Estimated by a model fitted to DFT

| Crystal | Functional | Remark | W_sep [J m-2] |
|---|---|---|---|
| P21/m MoTe2(001) on I41/amd Sn(110) | surrogate r²SCAN+rVV10 | - | 0.45 |
| Pt(111) on B-ended ScB2(11−21) (aluminium diboride structure) | surrogate r²SCAN+rVV10 | this method has passed no lab check, and failed one on pairs that react | 4.99 |
| Pm-3m YPd3(100) on Cmcm ZrGe2(001) | surrogate r²SCAN+rVV10 | - | 3.12 |
| MnPd(110) [P4/mmm]/Ru(0001) [P6_3/mmc] stack | surrogate r²SCAN+rVV10 | - | 4.01 |
| Co2MnSi(110) [Fm-3m]/YSi2(10-10) [P6/mmm] stack | surrogate r²SCAN+rVV10 | - | 3 |
| Fe3Al2Si4(021) [Cmcm]/Pd(111) [Fm-3m] stack | surrogate r²SCAN+rVV10 | - | 4.51 |
| HfIr3(100) [Pm-3m]/Hf5Al3N(10-10) [P6_3/mcm] stack | surrogate r²SCAN+rVV10 | - | 6.1 |
| Ta2Si(211) [I4/mcm]/LiPd(0001) [P-6m2] stack | surrogate r²SCAN+rVV10 | - | 3.72 |
| Fm-3m Na2O(110) on F-43m TiPtSn(110) | surrogate r²SCAN+rVV10 | - | 1.65 |
| Tl2O(0001) [R-3m]/ZnSiO3(100) [C2/c] stack | surrogate r²SCAN+rVV10 | - | 0.79 |
| WSi2(101) [I4/mmm]/SrF2(111) [Fm-3m] stack | surrogate r²SCAN+rVV10 | this method failed a lab check: work of separation | 0.44 |
| I4/mmm MoSi2(101) on P4/mmm TaRu(101) | surrogate r²SCAN+rVV10 | - | 4.39 |
| Cu(110) [Fm-3m]/TiS3(001) [P2_1/m] stack | surrogate r²SCAN+rVV10 | this method failed a lab check: work of separation | 1.49 |
| NiGe(011) [Pnma]/Pd2Si(10-10) [P-62m] stack | surrogate r²SCAN+rVV10 | - | 2.65 |
| Hf(10-10) [P6_3/mmc]/AuSn4(110) [Ccce] stack | surrogate r²SCAN+rVV10 | - | 2.88 |
| PtAl(110) [P2_13]/Ti(0001) [P6_3/mmc] stack | surrogate r²SCAN+rVV10 | - | 4.49 |
| KZnF3(100) [Pm-3m]/Ca2Si(001) [Pnma] stack | surrogate r²SCAN+rVV10 | - | 1.76 |
| Fm-3m LaBi(100) on Pm-3m ThTe(100) | surrogate r²SCAN+rVV10 | - | 1.63 |
| Ti2AlN(0001) [P6_3/mmc]/PtF4(010) [Fdd2] stack | surrogate r²SCAN+rVV10 | this method failed a lab check: work of separation | 7.19 |
| TaN(100) [Fm-3m]/PtSn(10-11) [P6_3/mmc] stack | surrogate r²SCAN+rVV10 | - | 2.1 |
| SrF2(110) [Fm-3m]/CaGeN2(110) [I-42d] stack | surrogate r²SCAN+rVV10 | - | 0.71 |
| Mo(110) bonded to B-terminated YB2(0001) | surrogate r²SCAN+rVV10 | this method has passed no lab check, and failed one on pairs that react | 6.27 |
| R-3c Ga2O3(01-12) on Pnma NdBO3(100) | surrogate r²SCAN+rVV10 | - | 1.54 |
| Be(0001) bonded to C49-structured TiSi2(111) | surrogate r²SCAN+rVV10 | this method has passed no lab check, and failed one on pairs that react | 2.09 |